# Estimates from a network trained on simulations for real and hypothetical materials (not simulated directly)

| Crystal | Symmetry | Case | Functional | Remark | Result |
|---|---|---|---|---|---|
| CaYAlZrO6 | Pc | - | ML-r²SCAN | - | shear modulus 102 GPa |
| GdTiNbO$_{6}$ | P312, #149 | - | ML-r2SCAN+U, with HSE06's ε∞ | - | static dielectric constant 44 |
| NaAuI$_{4}$ | P2$_{1}$/c, #14 | - | ML-r2SCAN+D4 | - | shear modulus 6 GPa |
| Lu$_{2}$Te$_{4}$O$_{15}$ | P-1, #2 | - | ML-r2SCAN+U | - | bulk modulus 113 GPa |
| TiN on c-BN(110) | - | - | ML-r²SCAN | - | interface energy 3.8 J/m² |
| Cs$_{2}$SeS (110) | Imm2, #44 | - | ML-r²SCAN | - | ionization potential 3.3 eV |
| BaNi2In3 | Cmcm | - | ML-r²SCAN | - | formation energy -0.3 eV/atom |
| Mo$_{4}$ZrN$_{4}$ | I4/m, #87 | - | ML-r2SCAN, quasi-harmonic to first order | - | mean linear thermal expansion at 300 K by r2SCAN 6 10⁻⁶/K |
| NaCuCdSnSe$_{4}$ | I-4, #82 | missing Cu atom (v$_\text{Cu}$), Δμ at the growth limit of lowest defect ΔH$_{f}$ | ML-r2SCAN+rVV10 with HSE06 band edges | further charges may be stable | formation energy with Fermi level in mid gap 0.4 eV |
| ScH$_{2}$ on O-terminated diamond (001) | - | - | ML-r²SCAN | - | interface energy -6.3 J/m² |
| CoIn/amorphous HfSiO$_{4}$ interface | - | - | ML-r²SCAN | a learned potential made the glass | unrelaxed work of separation 0.2 J/m² |
| ZrSnO4 | Cmmm | Sb on Sn's site | an ML model of the study of a defect (r2SCAN, against HSE06's band edges) | further charges may be stable | defect's formation energy in mid-gap, under the growth that favours it -1.2 eV |
| R-3m Ba2NF(10-11) on P-3m1 SnS2(0001) | - | - | ML-r2SCAN+rVV10 with HSE06 band edges | - | valence offset (film less substrate) 1.3 eV |
| HfIr$_{3}$ on Cd$_{2}$SeTe (001) | - | - | ML-r²SCAN | - | interface energy 0.9 J/m² |
| Pb(001) on NaTaO3(010) (orthorhombic perovskite structure) | - | - | ML-r2SCAN+rVV10 | this method failed a lab check | work of separation 0.3 J/m² |
| MgSiN$_{2}$ | Pna2$_{1}$, #33 | Mg diffusing interstitially, ion charge: 2, path: the easiest | ML-r2SCAN on a learned potential's paths | - | migration barrier 0.5 eV |
| interface of ZnO with In$_{x}$Al$_{1-x}$N (x = 0.25) on a (0001) GaN substrate | - | - | ML-HSE06 with spin–orbit coupling | this method failed a lab check | electron barrier from the first layer into the second 0.5 eV |
| LuTe$_{3}$ (11-2) | P2$_{1}$/m, #11 | - | ML-LDA | - | work function 5.1 eV |
| Sc$_{4}$Ga$_{2}$O | P2$_{1}$/m, #11 | - | ML-r²SCAN | - | resistivity at 300 K 118 μΩ cm |
| LuGaO$_{3}$ (010) | Pnma, #62 | from the bulk band edges | ML-r²SCAN | - | ionization potential 6.8 eV |
| Zn$_{2}$VN$_{3}$ | Cmc2$_{1}$, #36 | for T = 300 K | ML-r²SCAN | - | isotopically pure lattice thermal conductivity 28 W/(m K) |
| Sr$_{3}$F$_{8}$ | Cm, #8 | - | ML-r²SCAN | - | formation energy -3.4 eV/atom |
| Ca3V3Cu2Rh4 | Pm-3m | (210) surface | an ML model of the study of adsorption in HSE06 (starting from r2SCAN's structures) | - | adsorption energy of H by HSE06 -0.9 eV |
| amorphous Si-B-O-N (cation ratio Si:B = 78:22, N/(N+O) = 0.41) | - | - | ML-r2SCAN+rVV10 | a learned potential made the glass | density 2.5 g/cm³ |